ML-DFT-r2SCAN gives amorphous In66Sn34 oxide (remark: a learned potential made the glass) a total dielectric constant (electronic + ionic) of 15.8.
ML-DFT-r2SCAN gives Si₀.₉₃Ti₀.₀₇O₀.₄₉₄N₁.₀₀₄ glass (remark: a learned potential made the glass) a total dielectric constant (electronic + ionic) of 7.9.
ML-DFT-r2SCAN gives 96.9BaO·3.1Sc₂O₃ glass (remark: a learned potential made the glass) a total dielectric constant (electronic + ionic) of 17.8.
ML-DFT-r2SCAN gives La₀.₄₅Hf₀.₂₅Si₀.₁₇Y₀.₁₃O₁.₅₆₁N₀.₁ glass (remark: a learned potential made the glass) a total dielectric constant (electronic + ionic) of 19.7.
ML-DFT-r2SCAN predicts that 53SiO₂·47TeO₂ glass (remark: a learned potential made the glass) has a total dielectric constant (electronic + ionic) of 9.7.
ML-DFT-r2SCAN gives 24.7B₂O₃-44HfO₂-22.7SrO-8.7Al₂O₃ glass (mol%) (remark: a learned potential made the glass) a total dielectric constant (electronic + ionic) of 10.5.
ML-DFT-r2SCAN gives amorphous Sb21Ge6Se73 (remark: a learned potential made the glass) a total dielectric constant (electronic + ionic) of 17.1.
ML-DFT-r2SCAN predicts that amorphous Ti45In38Zr17 oxide (remark: a learned potential made the glass) has a total dielectric constant (electronic + ionic) of 23.1.
ML-DFT-r2SCAN gives amorphous Hf79Si12Al9 oxide (remark: a learned potential made the glass) a total dielectric constant (electronic + ionic) of 15.9.
ML-DFT-r2SCAN predicts that amorphous Zn55In29C16 oxide (remark: a learned potential made the glass) has a total dielectric constant (electronic + ionic) of 13.3.
ML-DFT-r2SCAN gives amorphous Ta60Nb25Y15 oxide (remark: a learned potential made the glass) a total dielectric constant (electronic + ionic) of 19.5.
ML-DFT-r2SCAN predicts that In₁₅Pb₁₃Se₇₂ glass (remark: a learned potential made the glass) has a total dielectric constant (electronic + ionic) of 20.3.
ML-DFT-r2SCAN gives Zr₄₄P₁₇C₂₄N₁₅ glass (density 2.577 g/cm³) (remark: a learned potential made the glass) a total dielectric constant (electronic + ionic) of 18.9.
ML-DFT-r2SCAN predicts that 55.1TiO₂-32.6SiO₂-12.4P₂O₅ glass (mol%) (remark: a learned potential made the glass) has a total dielectric constant (electronic + ionic) of 9.9.
ML-DFT-r2SCAN gives Mg₂₃Sb₇Te₂₉Se₄₁ glass (remark: a learned potential made the glass) a total dielectric constant (electronic + ionic) of 19.8.
ML-DFT-r2SCAN gives Hf₀.₇₄Si₀.₂₆O₀.₈₃₉N₀.₇₇₄ glass (remark: a learned potential made the glass) a total dielectric constant (electronic + ionic) of 19.3.